- Ba6PtAs2 [C2/m], (201) surface: ML-r²SCAN+rVV10 vacuum work function 2.41 eV
- 4H-SiC(0001) covered by Ru₂B₃: ML-r²SCAN with HSE06 band edges (remark: this method failed a lab check) barrier height ΦBn 1.36 eV
- AlAs₁₋ₓSbₓ (x = 0.125)/GaP heterostructure on a (001) InP substrate: ML-HSE06 + spin-orbit coupling (remark: this method failed a lab check) conduction band discontinuity ΔEc (positive if higher in GaP) -0.28 eV
- a-Zr₀.₅₂Ta₀.₃₃Hf₀.₁₅O₂.₁₆₅: ML-r²SCAN+rVV10 (remark: a learned potential made the glass) formation energy E_f -3.45 eV per atom
- CaSeO₄ (calcium selenate) [Cmce]: ML-r2SCAN meta-GGA electronic dielectric permittivity εel (r2SCAN meta-GGA) 2.82
- a-Si₀.₅₁Ti₀.₁₈Y₀.₁₆B₀.₁₅O₁.₈₄₅: ML-r²SCAN with HSE06's shift (remark: a learned potential made the glass; this method failed a lab check) estimated optical gap E_opt from Tauc extrapolation 4.63 eV
- (101̄2)-oriented MgAlIO₆ surface [P3̄1c], from the bulk band edges: ML-r2SCAN meta-GGA ionisation energy 8.39 eV
- (103)-oriented Ga₆Si₁₅Ni₁₈Ge₅ surface [P4mm]: ML-r2SCAN meta-GGA surface energy 1.33 J/m^2